Crystal, Space group, Functional, Remark, Result
tetragonal Co2CdGeS4, I-42m, ML-r²SCAN, -, r2SCAN-calculated ε_inf 8.7
orthorhombic Si2Sn3S10, Cmm2, ML-r²SCAN, -, static dielectric constant ε_0 9.6
Ti(0001) on a Cs2GeF6(110) substrate, -, ML-r²SCAN+rVV10 with HSE06 band edges, this method failed a lab check, Schottky barrier height for electrons 1.08 eV
RbH(110)/SiC(110) [F-43m] heterostructure, -, ML-r²SCAN+rVV10 with HSE06 band edges, -, VBO (film − the substrate) -1.10 eV